LaCaON [P4/mmm], (110) surface | ML-r²SCAN | ionisation energy: 2.59 eV
AgBiO2 [P63/mmc], Bi and Ag on each other's sites, charge: 0 | ML-r²SCAN | ΔE for site exchange of a nearby atom pair: 2.01 eV
amorphous SiO2/HfO2 gate stack with 75% Ge–25% Dy oxide dipole layer | ML-r²SCAN (remark: a learned potential made the glass; this method failed a lab check; the HfO2 is largely crystalline) | threshold-voltage change (ΔV_TH): -0.130 V
Zn0.75Cd0.25Se0.6875Te0.3125/AlSb heterostructure on a (001) Zn0.625Cd0.375Se substrate | ML-HSE06 + SOC (remark: this method failed a lab check) | electron barrier from Zn0.75Cd0.25Se0.6875Te0.3125 into AlSb: 0.36 eV